Estimated by a model fitted to DFT

When a pair made of interstitial chlorine and a substitutional indium dopant (Clᵢ–In_Si) in Si (elemental silicon) is calculated with ML-predicted DFT-HSE06, the pair binding energy (Fermi energy at the valence band edge, positive = bound) is 0.59 eV.
When a pair made of a carbon-on-aluminum substitution and a boron-on-aluminum substitution (C_Al–B_Al) in AlN (aluminium nitride) is calculated with ML-predicted DFT-HSE06 (remark: shallow levels aren't counted), the (3-/-) thermodynamic transition level above the valence band edge is 5.06 eV.
When Si on Al's site next to Sn on Al's site in alpha-Al2O3 (R-3c) is calculated with estimated DFT-HSE06, the pair binding energy ((Si_Al-Sn_Al)⁴⁻ from Si_Al³⁻ + Sn_Al⁻, positive = bound) is 0.44 eV.
We ran estimated DFT-HSE06 on a pair made of interstitial potassium and a magnesium-on-hafnium substitution (Kᵢ–Mg_Hf) in HfO₂ (hafnium dioxide) (Pca2₁, orthorhombic) (remark: shallow levels aren't counted) and found that its (-/+) thermodynamic transition level below the conduction band edge is 5.06 eV.
When a pair made of a tin-on-silicon substitution and an aluminum-on-silicon substitution (Sn_Si–Al_Si) in β-trisilicon tetranitride is calculated with estimated DFT-HSE06, the pair binding energy (Fermi energy at the conduction band edge, positive = bound) is -0.82 eV.
We ran surrogate DFT-HSE06 on B on Cu's site next to interstitial C in cuprite (Cu2O) (remark: shallow levels aren't counted) and found that its (0/+) thermodynamic transition level above the valence band edge is 0.76 eV.
When a pair made of interstitial copper and a missing carbon atom (Cuᵢ–v_C) in 4H-carborundum is calculated with ML-estimated DFT-HSE06, the pair binding energy ((v_C-Cuᵢ)⁻ from v_C⁰ + Cuᵢ⁻, positive = bound) is 3.33 eV.
When a pair made of a substitutional iodine dopant and a substitutional arsenic dopant (I_Ge–As_Ge) in Ge (germanium) is calculated with ML-DFT-HSE06 (remark: shallow levels aren't counted), the (0/+) thermodynamic transition level above the valence band edge is 0.61 eV.
We ran ML-estimated DFT-HSE06 on a pair made of a missing nitrogen atom and a hafnium-on-gallium substitution (v_N–Hf_Ga) in GaN (gallium(III) nitride) (remark: shallow levels aren't counted) and found that its (+/2+) thermodynamic transition level above the valence band edge is 2.14 eV.
We ran surrogate DFT-HSE06 on a pair made of interstitial carbon and a potassium-on-silicon substitution (Cᵢ–K_Si) in sinoite (disilicon dinitride oxide) (remark: shallow levels aren't counted) and found that its (+/2+) thermodynamic transition level below the conduction band edge is 6.59 eV.
We ran ML-estimated DFT-HSE06 on Sb migration by the interstitial mechanism in ZrO2 (P21/c) (monoclinic, charge +3) and found that its migration barrier is 2.34 eV.
When F on O's site next to Na on Ga's site in β-Ga2O3 (C2/m) is calculated with ML-estimated DFT-HSE06 (remark: shallow levels aren't counted), the (+/2+) thermodynamic transition level above the valence band edge is 0.18 eV.
We ran ML-estimated DFT-HSE06 on a pair made of a magnesium-on-zinc substitution and an arsenic-on-oxygen substitution (Mg_Zn–As_O) in ZnO (zinc(II) oxide) and found that its pair binding energy ((As_O-Mg_Zn)⁻ from As_O⁻ + Mg_Zn⁰, positive = bound) is -0.23 eV.
When vacancy-mediated chlorine diffusion on the fluorine sublattice in CaF₂ (calcium difluoride) (Fm3̄m, cubic) (fluorite-type, -1 charge state) is calculated with ML-DFT-r2SCAN, the migration barrier is 2.8 eV.
We ran surrogate DFT-r2SCAN on carbon diffusing interstitially in GeO₂ (germanium oxide) (P4₂/mnm, tetragonal) (rutile, -2 charge state) and found that its migration barrier is 1.74 eV.
We ran surrogate DFT-HSE06 on a pair made of interstitial manganese and a sulfur-on-phosphorus substitution (Mnᵢ–S_P) in InP (indium(III) phosphide) and found that its pair binding energy ((S_P-Mnᵢ)³⁺ from S_P⁺ + Mnᵢ²⁺, positive = bound) is -0.86 eV.
We ran ML-predicted DFT-HSE06 on a pair made of interstitial hydrogen and a substitutional phosphorus dopant (Hᵢ–P_C) in diamond (carbon) (remark: shallow levels aren't counted) and found that its (+/2+) thermodynamic transition level above the valence band edge is 0.53 eV.
When Ge on In's site next to La on In's site in bixbyite In2O3 (Ia-3) is calculated with surrogate DFT-HSE06, the pair binding energy ((Ge_In-La_In)⁺ from Ge_In⁺ + La_In⁰, positive = bound) is 0.2 eV.
We ran ML-predicted DFT-HSE06 on a pair made of a missing silicon atom and a gallium-on-hafnium substitution (v_Si–Ga_Hf) in HfSiO₄ (hafnium orthosilicate) (I4₁/amd, tetragonal) and found that its pair binding energy ((Ga_Hf-v_Si)⁺ from Ga_Hf⁺ + v_Si⁰, positive = bound) is 1.5 eV.
We ran ML-predicted DFT-HSE06 on a pair made of a silicon-on-selenium substitution and a carbon-on-tungsten substitution (Si_Se–C_W) in 2H-tungsten(IV) selenide (remark: shallow levels aren't counted) and found that its (-/0) thermodynamic transition level above the valence band edge is 0.6 eV.
When tungsten diffusing interstitially in AlAs (aluminium arsenide) (+1 charge state) is calculated with ML-estimated DFT-HSE06, the migration barrier is 1.36 eV.
When a pair made of a tin-on-gallium substitution and a potassium-on-gallium substitution (Sn_Ga–K_Ga) in GaP (gallium(III) phosphide) is calculated with surrogate DFT-HSE06, the pair binding energy (Fermi energy at mid-gap, positive = bound) is 0.63 eV.
When a pair made of a platinum-on-germanium substitution and a palladium-on-silicon substitution (Pt_Ge–Pd_Si) in zinc-blende Si₀.₅Ge₀.₅ (an ordered alloy) is calculated with surrogate DFT-HSE06, the pair binding energy ((Pd_Si-Pt_Ge)⁻ from Pd_Si⁻ + Pt_Ge⁰, positive = bound) is 0.91 eV.
We ran ML-estimated DFT-HSE06 on Nb on B's site next to a vacancy of N in h-BN (P63/mmc) and found that its pair binding energy ((Nb_B-v_N)²⁺ from Nb_B⁺ + v_N⁺, positive = bound) is 1.92 eV.